Approximate values from a learned model

R-3m Sr2NI(10-11) on P42/mnm FeF2(001); ML-r²SCAN+rVV10 with HSE06 band edges; hole barrier from Sr₂NI into FeF₂ 0.88 eV